These calculated values have been blurred a little, so none is exact

crystal  space group  system  theory  remark  transition level above valence band (+4/+3) [eV]
HfO2  Pca21  C on O's site  approximate HSE06  the host may rearrange around C_O(+4)  2.36